Estimated by a model fitted to DFT

| crystal | theory | remark | work of separation [J m-2] |
|---|---|---|---|
| SiC2N4(110) covered by SmRh(110) | ML-predicted r2SCAN+rVV10 | this method failed a lab check: work of separation | 1.15 |
| Fm-3m NbN(100) on Pm-3m YZn(110) | ML-predicted r2SCAN+rVV10 | - | 2.25 |
| YAg(110) covered by V(100) | ML-predicted r2SCAN+rVV10 | - | 2.78 |
| P21/m MoTe2(001) on Im-3m Na(110) | ML-predicted r2SCAN+rVV10 | - | 0.76 |